A fitted model's guesses for real and hypothetical materials (not calculations):

When the Al₀.₅In₀.₅P–AlP₀.₃₁₂₅As₀.₆₈₇₅ heterointerface (substrate: Si(001)) is calculated with ML-HSE06 + SOC, the predicted first layer's gap is 1.7 eV. We ran ML-HSE06 + SOC on the AlP₀.₀₆₂₅As₀.₉₃₇₅–In₀.₃₁₂₅Al₀.₅Ga₀.₁₈₇₅P heterointerface (substrate: ZnSe(001)) and found that its predicted first layer's gap is 2.0 eV. We ran ML-HSE06 + SOC on MgS0.625Se0.125Te0.25/GaAs0.0625Sb0.9375 on InP(110) and found that its predicted first layer's gap is 3.1 eV. We ran ML-HSE06 + SOC on the ZnTe₀.₃₇₅S₀.₆₂₅–GaP₀.₀₆₂₅As₀.₉₃₇₅ heterointerface (substrate: GaAs(001)) and found that its predicted first layer's gap is 2.0 eV. We ran ML-HSE06 + SOC on Al0.125Ga0.875As/GaAs0.1875P0.8125 on InP(001) and found that its predicted first layer's gap is 0.8 eV. When the In₀.₉₃₇₅Ga₀.₀₆₂₅As₀.₅₆₂₅Sb₀.₄₃₇₅–In₀.₃₁₂₅Al₀.₆₈₇₅As₀.₅₆₂₅Sb₀.₄₃₇₅ heterointerface (substrate: InP(001)) is calculated with ML-HSE06 + SOC, the predicted first layer's gap is 0.14 eV. When the AlP–Zn₀.₈₇₅Cd₀.₁₂₅Se₀.₉₃₇₅Te₀.₀₆₂₅ heterointerface (substrate: GaAs(001)) is calculated with ML-HSE06 + SOC, the predicted first layer's gap is 1.9 eV. We ran ML-HSE06 + SOC on AlSb/Al0.8125Ga0.1875As0.4375Sb0.5625 on In0.4375Ga0.5625Sb(001) and found that its predicted first layer's gap is 1.3 eV.